Surrogate-model predictions

CsCl-type TbZn(110) on TiSi<sub>2</sub>(021) (Cmcm) by estimated r²SCAN+rVV10 => work of interfacial separation 2.76 J m-2
P63/mmc Os(0001) on P-3m1 Pr2O2S(0001) by estimated r²SCAN+rVV10 (remark: this method failed a lab check: work of separation) => work of interfacial separation 1.53 J m-2
cubic V<sub>3</sub>Sn(111) on rhombohedral Ge<sub>4</sub>As<sub>2</sub>Te<sub>7</sub>(0001) by estimated r²SCAN+rVV10 (remark: this method failed a lab check: work of separation) => work of interfacial separation 2.53 J m-2
orthorhombic CaSO<sub>4</sub>(010) on cubic SrO(100) by estimated r²SCAN+rVV10 => work of interfacial separation 0.6 J m-2
B2 TiTc(110) on monoclinic Zn<sub>2</sub>V<sub>2</sub>O<sub>7</sub>(021) by estimated r²SCAN+rVV10 (remark: this method failed a lab check: work of separation) => work of interfacial separation 2.68 J m-2
P63/mmc Mg(0001) on R-3m SrSn2As2(0001) by estimated r²SCAN+rVV10 => work of interfacial separation 0.63 J m-2
CaCu5-type YCo<sub>5</sub>(0001) on rhombohedral Al<sub>2</sub>O<sub>3</sub>(0001) by estimated r²SCAN+rVV10 (remark: this method failed a lab check: work of separation) => work of interfacial separation 2.19 J m-2
α-Ti<sub>3</sub>SiC<sub>2</sub>(0001) on rutile IrO<sub>2</sub>(100) by estimated r²SCAN+rVV10 => work of interfacial separation 5.85 J m-2
hcp Os(0001) on antifluorite K<sub>2</sub>Te(111) by estimated r²SCAN+rVV10 (remark: this method failed a lab check: work of separation) => work of interfacial separation 0.89 J m-2
hexagonal C(0001) on cubic AuZn(110) by estimated r²SCAN+rVV10 => work of interfacial separation 0.43 J m-2
hexagonal Pd<sub>2</sub>Ge(11-21) on fcc Cu(100) by estimated r²SCAN+rVV10 => work of interfacial separation 3 J m-2
P6/mmm NbB2(10-11) on Pm-3m ThTe(110) by estimated r²SCAN+rVV10 => work of interfacial separation 2.11 J m-2
fcc Ag(110) on tetragonal Ta<sub>3</sub>B<sub>2</sub>(100) by estimated r²SCAN+rVV10 => work of interfacial separation 2.69 J m-2
Cmce P(010) on P-3m1 CaMg2As2(0001) by estimated r²SCAN+rVV10 => work of interfacial separation 0.59 J m-2
cubic InAs(100) on zircon-type ZrSiO<sub>4</sub>(110) by estimated r²SCAN+rVV10 => work of interfacial separation 0.46 J m-2
hcp Os(0001) on L12 VIr<sub>3</sub>(100) by estimated r²SCAN+rVV10 => work of interfacial separation 6.3 J m-2
orthorhombic BaPd(010) on tetragonal MnAl(001) by estimated r²SCAN+rVV10 => work of interfacial separation 1.7 J m-2
pyrochlore Bi<sub>2</sub>Ir<sub>2</sub>O<sub>7</sub>(111) on trigonal HfS<sub>2</sub>(0001) by estimated r²SCAN+rVV10 (remark: this method failed a lab check: work of separation) => work of interfacial separation 0.99 J m-2
hexagonal MoC(10-10) on oP<sub>10</sub>-CrB<sub>4</sub>(100) by estimated r²SCAN+rVV10 => work of interfacial separation 5.47 J m-2
hexagonal Cd(10-11) on orthorhombic MgGeN<sub>2</sub>(010) by estimated r²SCAN+rVV10 (remark: this method failed a lab check: work of separation) => work of interfacial separation 1.09 J m-2
tetragonal ZrAl<sub>3</sub>(001) on orthorhombic PtGe(001) by estimated r²SCAN+rVV10 => work of interfacial separation 2.54 J m-2
hexagonal ZrNi<sub>3</sub>(10-10) on rhombohedral NiS(11-20) by estimated r²SCAN+rVV10 => work of interfacial separation 3 J m-2
cubic Ge(110) on CaFe2O4-type SrIn<sub>2</sub>O<sub>4</sub>(100) by estimated r²SCAN+rVV10 => work of interfacial separation 1.8 J m-2
fcc Au(100) on cubic TmAu(111) by estimated r²SCAN+rVV10 => work of interfacial separation 3.14 J m-2
rhombohedral Ca<sub>2</sub>Pt<sub>3</sub>O<sub>8</sub>(0001) on rhombohedral B<sub>6</sub>As(0001) by estimated r²SCAN+rVV10 => work of interfacial separation 2.95 J m-2
Pb(001)/Y<sub>2</sub>Si<sub>2</sub>O<sub>7</sub>(111) interface by estimated r²SCAN+rVV10 (remark: this method failed a lab check: a work of adhesion's change between two substrates) => work of separation (WoS) 0.42 J m-2
cubic Yb(100) on trigonal MgO<sub>2</sub>H<sub>2</sub>(0001) by estimated r²SCAN+rVV10 (remark: this method failed a lab check: work of separation) => work of interfacial separation 0.44 J m-2
monoclinic InTaO<sub>4</sub>(110) on hexagonal CaAgAs(10-10) by estimated r²SCAN+rVV10 => work of interfacial separation 1.47 J m-2
tetragonal Fe<sub>2</sub>B(001) on chalcopyrite CuBS<sub>2</sub>(101) by estimated r²SCAN+rVV10 (remark: this method failed a lab check: work of separation) => work of interfacial separation 2.26 J m-2
cubic YNiBi(110) on orthorhombic Ca<sub>3</sub>SiO(100) by estimated r²SCAN+rVV10 => work of interfacial separation 1.53 J m-2
Zr(0001)/B-terminated Ta<sub>2</sub>B(001) interface by estimated r²SCAN+rVV10 (remark: this method has passed no lab check, and failed one on pairs that react) => work of separation (WoS) 4.6 J m-2
orthorhombic ScAlN<sub>2</sub>(010) [wurtzite (10-10)] on tetragonal ScPO<sub>4</sub>(110) by estimated r²SCAN+rVV10 => work of interfacial separation 1.1 J m-2